Surrogate-model predictions

Formula & Functional & Work of separation [J/m²] \\
\hline
Fm-3m niobium nitride (100)/P-3m1 tantalum hemicarbide (0001) & ML-r2SCAN+rVV10 & 3.51 \\